{"compound": "Co3Ni8", "space_group": "P4/mmm", "method": "ML-r2SCAN", "volume [Å³ per atom]": 11}